Surrogate-model predictions

Task: estimate the ML-predicted HSE06 hybrid DFT result for As migration by the interstitial mechanism in HfO2 (Pca21) (polar orthorhombic, charge 0).
Answer: migration barrier 1.1 eV